* orthorhombic BaLa2Se4 (No. 62), (001)-oriented surface: ML-r2SCAN+rVV10 γ_surf 0.65 J/m²
* monoclinic Ra3Al6Ge2O16 (No. 5), (100)-oriented surface: ML-r2SCAN γ_surf 1.28 J/m²
* orthorhombic tantalum oxyphosphate (TaO(PO4)) (No. 62), (100)-oriented surface: ML-r2SCAN+rVV10 γ_surf 1.07 J/m²
* hexagonal Mo2Ni3Ge (No. 194), (11-23)-oriented surface: ML-r2SCAN γ_surf 2.56 J/m²
* tetragonal KPtSn3 (No. 107), (112)-oriented surface: ML-r2SCAN γ_surf 0.54 J/m²
* cubic Pd3Tl (No. 221), (111)-oriented surface: ML-r2SCAN γ_surf 1.09 J/m²
* tetragonal ordered Mg0.5Hg0.5Bi (No. 139), (101)-oriented surface: ML-r2SCAN+rVV10 γ_surf 0.43 J/m²
* cubic MnIn4 (No. 229), (111)-oriented surface: ML-r2SCAN γ_surf 0.75 J/m²